Estimates for ideal, clean interfaces

[ML-predicted r2SCAN+rVV10] Mn5Si3-type Ti5Si3(10-11) with an orthorhombic Ni2Si(101) overlayer: W_sep = 4.21 J m-2
[ML-predicted r2SCAN+rVV10] tetragonal V8N(100) with a trigonal Sc2C(0001) overlayer: W_sep = 3.22 J m-2
[ML-predicted r2SCAN+rVV10] CrB-type NiB(010) with a delafossite PtCoO2(01-12) overlayer: W_sep = 2.04 J m-2
[ML-predicted r2SCAN+rVV10] Pm-3m HoHg(110) on I41/amd MoB(001): W_sep = 2.88 J m-2
[ML-predicted r2SCAN+rVV10] tetragonal NbAs(101) with a cubic LaPb3(111) overlayer: W_sep = 1.88 J m-2
[ML-predicted r2SCAN+rVV10] orthorhombic Sr2Nb2O7(010) with a tetragonal Si3Ge(110) [diamond structure (100)] overlayer: W_sep = 0.76 J m-2
[ML-predicted r2SCAN+rVV10] Cmcm HfGe2(001) on P63/mmc Cr2AlC(0001): W_sep = 4.14 J m-2
[ML-predicted r2SCAN+rVV10] trigonal Ta2C(10-10) with a Co2Si-type Ni2Ge(100) overlayer: W_sep = 4.52 J m-2